Task: estimate the ML-r2SCAN+rVV10 result for a HfOs$_2$(100) slab (I4$_1$/amd).
Answer: specific surface energy 3.07 J/m²

Q: What does ML-DFT-r2SCAN give for an YThSi$_2$(011) slab (Pmma)?
A: The specific surface energy is 1.22 J/m².

Q: What does ML-DFT-r2SCAN give for a LaVOTe$_2$(100) slab (C2/m)?
A: The specific surface energy is 0.46 J/m².

Task: estimate the ML-DFT-PBEsol result for a Sc$_2$AgNi$_2$(201) slab (P4/mbm).
Answer: specific surface energy 1.49 J/m²

Task: estimate the ML-DFT-PBEsol result for a LiZnSb(111) slab (F-43m).
Answer: specific surface energy 0.53 J/m²

Q: What does ML-r2SCAN+rVV10 give for a TlNaLi$_2$Cl$_6$(10-14) slab (R3)?
A: The specific surface energy is 0.32 J/m².

Task: estimate the ML-DFT-r2SCAN result for a Ca$_2$MgSe$_3$(10-12) slab (P-3m1).
Answer: specific surface energy 0.41 J/m²

Task: estimate the ML-DFT-r2SCAN result for a ZrHf$_3$N(021) slab (Cmcm).
Answer: specific surface energy 2.07 J/m²

Q: What does ML-r2SCAN+rVV10 give for an IrN(110) slab (P4/mmm)?
A: The specific surface energy is 1.48 J/m².

Q: What does ML-DFT-r2SCAN give for a Cu$_2$HfS$_3$(100) slab (C2/m)?
A: The specific surface energy is 0.30 J/m².

Q: What does ML-DFT-r2SCAN give for a LiIn$_5$Se$_4$S$_4$(100) slab (F-43m)?
A: The specific surface energy is 0.33 J/m².

Q: What does ML-r2SCAN+U+rVV10 give for a spinel MnRh$_2$O$_4$(310) slab?
A: The specific surface energy is 2.01 J/m².

Task: estimate the ML-DFT-r2SCAN result for a CuAl$_2$Ti$_3$O$_{10}$(21-4) slab (P-1).
Answer: specific surface energy 1.10 J/m²

Task: estimate the ML-DFT-r2SCAN result for the (010) surface of Nb4VB6 (Cmmm).
Answer: specific surface energy 3.45 J/m²

Q: What does ML-DFT-r2SCAN give for a Fe$_2$Pd$_3$Sn(001) slab (C2/m)?
A: The specific surface energy is 1.34 J/m².

Q: What does ML-DFT-r2SCAN give for a Mn$_3$BrO(110) slab (Pm-3m)?
A: The specific surface energy is 0.53 J/m².